# Values estimated by a neural network for known or invented materials

Mn3CrNi3Se4F26 (Pca2_1) by ML-r2SCAN+rVV10 (remark: without LO-TO splitting) -> maximum zone-center phonon frequency (no LO-TO splitting) 679 cm^-1
TaS2/1L-h-BN by ML-r2SCAN+rVV10 with HSE06 band edges (remark: this method failed a lab check) -> Schottky barrier Φn 4.0 eV
Tl2NiGe3Pd6Se6S9 (P-1) by ML-r2SCANh -> estimated band gap 1.6 eV
Cu3Au(111) on BaO(001) (rock salt structure) by ML-r2SCAN+rVV10 (remark: this method failed a lab check) -> reversible work per unit area to separate the interface into two free surfaces 0.8 J/m2
Cu3Ba on amorphous HfSiO4 by ML-DFT-r2SCAN (remark: a learned potential made the glass; this method failed a lab check) -> effective work function of the metal on the dielectric 3.7 eV
cubic ScRh3(111)/rhombohedral MoS2(0001) stack by ML-r2SCAN+rVV10 with HSE06 band edges (remark: this method failed a lab check) -> Schottky barrier Φn 0.5 eV
RaHf18Pb6O49 (Cmc2_1) by ML-PBE0 (remark: without LO-TO splitting) -> maximum zone-center phonon frequency (no LO-TO splitting) 797 cm^-1
Zr2Ni3Ir3 (Pmmm) by ML-DFT-r2SCAN -> estimated band gap 0.0 eV
PaP2S7 (Fddd), temperature: 300 K by ML-r2SCAN+rVV10 -> phonon thermal conductivity of the isotopically pure crystal 1.5 W/m-K
Ba0.5Pb0.5SnO3/YInO3 heterojunction (substrate: PbSnO3(001)) by an ML model of a dielectric-dependent hybrid with spin–orbit coupling (remark: this method failed a lab check) -> ΔEc (YInO3 relative to Ba0.5Pb0.5SnO3) 1.8 eV
In0.1875Al0.125Ga0.6875As/Hg0.1875Cd0.5Mg0.3125S heterojunction (substrate: InAs(001)) by ML-HSE06 with spin–orbit coupling (remark: this method failed a lab check) -> ΔEc (Hg0.1875Cd0.5Mg0.3125S relative to In0.1875Al0.125Ga0.6875As) 0.1 eV
La0.5Y0.5LuO3/LaAl0.25Sc0.75O3 heterojunction (substrate: KTaO3(001)) by an ML model of a dielectric-dependent hybrid with spin–orbit coupling (remark: this method failed a lab check) -> ΔEc (LaAl0.25Sc0.75O3 relative to La0.5Y0.5LuO3) -0.6 eV
interface between largely disordered TiRu and Al2O3 by ML-DFT-r2SCAN (remark: a learned potential made the glass) -> W_sep (unrelaxed) 3.6 J/m2
TaSiIr2 (P4/mmm) by ML-DFT-r2SCAN -> shear modulus 142 GPa
melt-quenched amorphous Si53S47 by ML-DFT-HSE06 (remark: a learned potential made the glass) -> estimated bandgap energy with band tails omitted 2.6 eV
In0.6875Ga0.3125As/Al0.625Ga0.375Sb on InP(001) by ML-HSE06 with spin–orbit coupling (remark: this method failed a lab check) -> ΔEc (Al0.625Ga0.375Sb relative to In0.6875Ga0.3125As) 1.0 eV